Estimates, from a fitted model

ML-estimated forbidden gap [eV]
BrLuSe is 3.17
La1.26Ca1.74Te4 (I-43d) is 1.30
FeHS2 is 1.32
CsEr0.6Y0.4S2 is 3.66
CaO5SeSi is 5.36
BaTe0.75Se0.25 is 3.13
AgIrPtSe4 (Fd-3m) is 0.53
Al0.05B1.95Se3 is 2.24
Sb2Se1.36S1.64 is 1.40
RbS4Tb is 2.44
LaB0.8Sb0.2S3 is 2.55
Al0.7B0.3N is 5.95
PdS0.15Se0.85 is 0.45
I3Tl (R-3) is 1.42
YCuTeO is 2.16
BeO3Sr2 is 5.76
Mg1.8Ni0.2GeO4 is 5.05
NaCu2PS10 is 1.82
B66Ir is 1.54
AgInS4Zn2 is 2.28
LaBePO (P4/nmm) is 1.80
Zn0.97Al0.03S is 3.65
Mg3Mn2S10Se3Zn8 is 3.32
Cl3La4O3P is 2.68